Si–Ca–B–O–N glass (25.6 at.% Si, 10.7 at.% Ca, 6.4 at.% B, 28.6 at.% O and 28.6 at.% N) | ML-r2SCAN+rVV10 (remark: a learned potential made the glass) | formation energy -2.1 eV/atom
amorphous Nb64W15Hf14Al7 oxide | ML-r2SCAN+rVV10 (remark: a learned potential made the glass) | formation energy -2.8 eV/atom
InSbTe glass (atomic ratio In:Sb:Te = 7:60:33) | ML-r2SCAN+rVV10 (remark: a learned potential made the glass) | formation energy 0.0 eV/atom
amorphous Sn8S92 | ML-r2SCAN+rVV10 (remark: a learned potential made the glass) | formation energy 0.0 eV/atom